Values estimated by a neural network for materials that may not exist.

formula & symmetry & theory & E_surf [J/m²] \\
\hline
AmIrH6 (0001) surface & R-3m & ML-r²SCAN & 0.39 \\